Approximate values from a learned model (not calculations).

Within ML-hybrid DFT (HSE06), lanthanum titanium trioxide (Pnma) is found to have a high-frequency dielectric constant ε_∞ of 5.16. Al12 As4 Hf10 O45 (P-3c1) was studied in ML-r²SCAN+U and HSE06, where its high-frequency dielectric constant ε_∞ equals 3.88.